Machine-learning estimates for possibly hypothetical materials (not calculations).

Calculations on the Ca(111)/InP(111)B interface with ML-r2SCAN+rVV10 with HSE06 band edges (remark: this method failed a lab check) yield an n-SBH of 0.17 eV.
Calculations on Rb$_{2}$CsFrH$_{4}$(110) surface in P4/mmm with ML-r²SCAN yield a surface formation energy of 0.17 J/m².
Calculations on a dilute S impurity in Ti in P6$_{3}$/mmc with ML-r²SCAN yield an enthalpy of solution from the pure element of -1.33 eV.
With ML-r2SCANh, we obtain for a neutral N vacancy in TaSr$_{2}$Li$_{3}$N$_{4}$ in C2/c (N-rich limit) an energy of formation of 4.15 eV.
Calculations on I4/mmm In(101) on R-3 NaBiO3(0001) with ML-r2SCAN+rVV10 (remark: this method failed a lab check) yield an ideal work of separation (W$_{sep}$) of 2.22 J/m².
With ML-DD-RSH-CAM, we obtain for a K-on-Ba substitution in double perovskite MoZnBa$_{2}$O$_{6}$ (remark: further charges may be stable) a (0/+) CTL above the VBM of 1.30 eV.
With ML-r²SCAN, we obtain for HfNi2Si2 on AlAs(110) an interfacial energy of 1.33 J/m².
Calculations on NaCrSeS in P3m1 with ML-HSE06 yield a predicted band gap E$_{g}$ of 1.98 eV.
With ML-r2SCAN with HSE06 band edges, we obtain for W on ZnO(10-10) (remark: this method failed a lab check) an n-SBH of -0.10 eV.
Calculations on ZrSiTe/1L-Sb$_{2}$Te$_{3}$ with ML-r2SCAN+rVV10 with HSE06 band edges (remark: this method failed a lab check) yield an n-SBH of 0.39 eV.
With ML-DD-RSH-CAM with spin-orbit coupling, we obtain for AlZn3AgS5 in Immm a predicted band gap E$_{g}$ of 3.08 eV.
Calculations on EuICl in Pnma (at T = 300 K) with ML-r2SCAN+rVV10 yield a lattice thermal conductivity κ$_{pure}$ of isotopically pure material of 1.02 W m⁻¹ K⁻¹.
Calculations on VTaC in P3m1 with ML-r2SCAN, quasi-harmonic to first order yield a r²SCAN orientation-averaged coefficient of linear thermal expansion at room temperature of 4.8 10⁻⁶/K.
Calculations on VNp$_{3}$YRb$_{2}$O$_{14}$ in P$\bar{1}$ (at T = 300 K) with ML-r²SCAN yield a lattice thermal conductivity κ$_{pure}$ of isotopically pure material of 1.58 W m⁻¹ K⁻¹.
With ML-HSE06 on a learned potential's paths, we obtain for Sr migration by the vacancy mechanism in SrSnO3 in Pnma (charge: 2, path: the easiest) a migration barrier E$_{m}$ of 3.47 eV.
Calculations on monolayer WSi2N4 on Nb(110) with ML-r2SCAN+rVV10 with HSE06 band edges (remark: this method failed a lab check) yield an n-SBH of 0.53 eV.